Learned estimates of DFT results for real and hypothetical materials

With ML-r2SCAN shifted to the HSE06 gap, we obtain for Ga₄La₂O₉ (Pbam, orthorhombic) a predicted onset above band gap of 0.165 eV. Calculations on BaWF6 (C2/m) with ML-r2SCAN+U shifted to the HSE06 gap yield a predicted onset above band gap of 2.708 eV. Calculations on CsRbCr2Te2O12 (Cm) with ML-r2SCAN shifted to the HSE06 gap yield a predicted onset above band gap of 0.049 eV. With ML-r2SCAN+rVV10 shifted to the HSE06 gap, we obtain for C₁₄H₁₈I₄O₄P₂ (Cm, monoclinic) a predicted onset above band gap of 0.068 eV. With ML-r2SCAN+rVV10 shifted to the HSE06 gap, we obtain for CdZn₂Tl₃Rb₃Br₁₈ (C2/m, monoclinic) a predicted onset above band gap of 0.146 eV. Calculations on VInSbF₆ (P3, trigonal) with ML-r2SCAN+U+rVV10 shifted to the HSE06 gap yield a predicted onset above band gap of 0.215 eV. Calculations on Ga₃LaCaS₇ (Cmm2, orthorhombic) with ML-r2SCAN+rVV10 shifted to the HSE06 gap yield a predicted onset above band gap of 0.278 eV. With ML-r2SCAN+rVV10 shifted to the HSE06 gap, we obtain for Sr₂BaS₃ (P3̄m1, trigonal) a predicted onset above band gap of 0.356 eV. With ML-r2SCAN shifted to the HSE06 gap with spin–orbit coupling, we obtain for CaBi6O4(SbO4)4 (P-1) a predicted onset above band gap of 0.157 eV. Calculations on ScNaTe₂ (P2/m, monoclinic) with ML-r2SCAN+rVV10 shifted to the HSE06 gap yield a predicted onset above band gap of 0.743 eV. Calculations on Ag₆V₂S₁₃As₂ (C2/c, monoclinic) with ML-r2SCAN shifted to the HSE06 gap yield a predicted onset above band gap of 0.074 eV. With ML-r2SCAN+rVV10 shifted to the HSE06 gap, we obtain for HfCu₂Rb₂Se₄ (C222, orthorhombic) a predicted onset above band gap of 0.360 eV. Calculations on MnNaRbBr₄ (P2₁/m, monoclinic) with ML-r2SCAN+U+rVV10 shifted to the HSE06 gap yield a predicted onset above band gap of 0.204 eV. With ML-r2SCAN+rVV10 shifted to the HSE06 gap, we obtain for FrPt2Te3 (R-3m) a predicted onset above band gap of 0.070 eV. Calculations on Pb₃AsO₄Br₃ (R3m, rhombohedral) with ML-r2SCAN+rVV10 shifted to the HSE06 gap yield a predicted onset above band gap of 0.104 eV. Calculations on AgInCr₂O₈ (C2/m, monoclinic) with ML-r2SCAN shifted to the HSE06 gap yield a predicted onset above band gap of 0.108 eV. Calculations on NaInPO₄F (C2/c, monoclinic) with ML-r2SCAN shifted to the HSE06 gap yield a predicted onset above band gap of 0.956 eV. With ML-r2SCAN+rVV10 shifted to the HSE06 gap, we obtain for C10H18O6Zn (P21/c) a predicted onset above band gap of 0.097 eV. Calculations on BiTl₂Sc₃Te₂S₅ (P2, monoclinic) with ML-r2SCAN+rVV10 shifted to the HSE06 gap yield a predicted onset above band gap of 0.677 eV. Calculations on Al₇NaO₂N₆ (P2/m, monoclinic) with ML-r2SCAN shifted to the HSE06 gap yield a predicted onset above band gap of 0.506 eV. With ML-r2SCAN shifted to the HSE06 gap, we obtain for Na3Er(PO4)2 (P-3m1) (remark: 4f levels left out) a predicted onset above band gap of 0.774 eV. Calculations on La₆Ca₄Ba₂O₁₅ (Pbam, orthorhombic) with ML-r2SCAN shifted to the HSE06 gap yield a predicted onset above band gap of 0.616 eV. Calculations on Zn4Ge3Se10 (I-42d) with ML-r2SCAN+rVV10 shifted to the HSE06 gap yield a predicted onset above band gap of 0.090 eV. With ML-r2SCAN shifted to the HSE06 gap, we obtain for Sn₃Al₆Sr₃Te₇ (Pmc2₁, orthorhombic) a predicted onset above band gap of 0.372 eV. With ML-r2SCAN+rVV10 shifted to the HSE06 gap, we obtain for Mg2O3S (Pm) a predicted onset above band gap of 0.303 eV. With ML-r2SCAN shifted to the HSE06 gap, we obtain for CaAcCuO3Cl (I4/mmm) a predicted onset above band gap of 0.689 eV. With ML-r2SCAN+U+rVV10 shifted to the HSE06 gap, we obtain for NiGeO₂ (P2₁, monoclinic) a predicted onset above band gap of 0.131 eV. With ML-r2SCAN+rVV10 shifted to the HSE06 gap, we obtain for Nb₂BiO₇ (P2, monoclinic) a predicted onset above band gap of 0.227 eV. Calculations on RhIBr₃ (C2/m, monoclinic) with ML-r2SCAN+rVV10 shifted to the HSE06 gap yield a predicted onset above band gap of 0.231 eV. Calculations on Cu₂Fe₃ScF₁₆ (P2₁/c, monoclinic) with ML-r2SCAN shifted to the HSE06 gap yield a predicted onset above band gap of 0.104 eV. With ML-r2SCAN+rVV10 shifted to the HSE06 gap, we obtain for RuCs₂Cl₆ (I4/mmm, tetragonal) a predicted onset above band gap of 0.311 eV. With ML-r2SCAN+rVV10 shifted to the HSE06 gap, we obtain for AgCuIn2Te4 (I-4) a predicted onset above band gap of 0.053 eV.